ML estimates for materials that may not exist (not calculations):

According to ML-r²SCAN+rVV10, Ru(0001) on SnO2(101) (rutile structure) (remark: this method failed a lab check) has a work of separation of 2.48 J/m².
At the ML-r²SCAN+rVV10 level, La(111) on TaSi2(11−21) (C40 structure) (remark: this method failed a lab check) shows a work of separation of 2.91 J/m².
According to ML-r²SCAN+rVV10, Fe(110) on top of RuB₂(210) (remark: this method failed a lab check) has a work of separation of 4.14 J/m².
At the ML-r²SCAN+rVV10 level, CuPd(110) on W-ended W2B(001) (CuAl2 structure) (remark: this method failed a lab check) shows a work of separation of 4.79 J/m².